# Estimates from a network trained on simulations for known or invented materials

[ML-r2SCAN+rVV10 with HSE06 band edges] TaN(10-11) (P-6m2) contact on KMgF3(100) (remark: this method failed a lab check): Ec − EF at the interface = 2.52 eV
[ML-r2SCAN+rVV10] amorphous 32.9Nb2O5·60.1ZrO2·7Bi2O3 (remark: a learned potential made the glass): Young's modulus E = 95 GPa
[ML-r²SCAN] Tl-doped Mo at 850 K: free energy of solute segregation to grain boundaries = -1.32 eV
[ML-r2SCANh] tetragonal B2CdO4 (space group I41/a): ε(0) = 9.7
[ML-r2SCAN+rVV10] rhombohedral GaAl8N6 (space group R-3): ΔHf = -1.09 eV atom⁻¹
[ML-r2SCAN+U] SrVB2O7 (space group C2): shear elastic modulus = 30.8 GPa
[ML-HSE06 + SOC] ZnS0.1875Te0.8125/In0.1875Ga0.8125P0.125Sb0.875 on InAs(001) (remark: this method failed a lab check): electron barrier from ZnS0.1875Te0.8125 into In0.1875Ga0.8125P0.125Sb0.875 = -0.48 eV
[ML-HSE06 + SOC] GaAs0.625Sb0.375/InP on InP(001) (remark: this method failed a lab check): hole barrier from GaAs0.625Sb0.375 into InP = 0.79 eV
[ML-r²SCAN] La2Mn5Sc3 (space group P4/nmm): ΔHf = -0.01 eV atom⁻¹
[ML-r2SCAN+rVV10] K3RbZr2H3I8Cl (space group Pna21): predicted E_gap = 2.46 eV
[ML-HSE06] orthorhombic TeP10 (space group Cmc21), In_P (remark: further charges may be stable): transition level ε(0/−) measured from the VBM = 1.00 eV
[ML-r2SCAN+rVV10] two-layer CdF(OH) (remark: this method failed a lab check): separation energy per unit area = 0.547 J m-2